Neural-network predictions for possibly hypothetical materials (not calculations).

Sn17H16ClKSe2 (P-1, triclinic) was studied in ML-r2SCAN+rVV10, where its predicted band gap equals 1.06 eV.